Neural-network predictions for materials that may not exist (not simulated directly):

We ran ML-r²SCAN+rVV10 on orthorhombic SrRuO3 (010)/tetragonal BAsO4 (100) (remark: this method failed a lab check) and found that its work of separation per unit area is 1.01 J/m^2. When Cmcm CrB(010) on Pa-3 CuS2(100) is calculated with ML-r²SCAN+rVV10 (remark: this method failed a lab check), the work of separation per unit area is 3.38 J/m^2.